# Surrogate-model predictions for possibly hypothetical materials

## (VO)2P2O7 in Pbcn, (310) surface, from the bulk band edges
ML-HSE06 results
IP: 8.51 eV

## trigonal Ba6PtTc2O12Cl2 in P-3m1, (0001) face, from the bulk band edges
ML-r²SCAN results
IP: 4.09 eV

## tetragonal CaPdF4 in I4/mcm, (100) face, from the bulk band edges
ML-r²SCAN results
IP: 6.94 eV

## BiAgSiO4 in P4/nmm, (100) surface, from the bulk band edges
ML-HSE06 results
IP: 6.91 eV

## monoclinic LaGaWO6 in P2_1/c, (111) face, from the bulk band edges
ML-r²SCAN results
IP: 7.33 eV

## ReSi3P3 in Pcca, (201) surface, from the bulk band edges
ML-r²SCAN results
IP: 5.18 eV

## orthorhombic LiLuTi2O6 in Pmc2_1, (012) face, from the bulk band edges
ML-HSE06 results
IP: 8.03 eV

## monoclinic BaSnO2 in P2_1/c, (120) face, from the bulk band edges
ML-HSE06 results
IP: 3.77 eV